Estimates from a network trained on simulations for real and hypothetical materials (not calculations).

ML-r2SCAN+rVV10 gives amorphous 39Al₂O₃·52.9SiO₂·8.1Li₂O (remark: a learned potential made the glass) a formation energy of -3.05 eV/atom.
ML-r2SCAN+rVV10 predicts that amorphous Ge₁₀Si₄₁Te₄₉ (remark: a learned potential made the glass) has a formation energy of 0.07 eV/atom.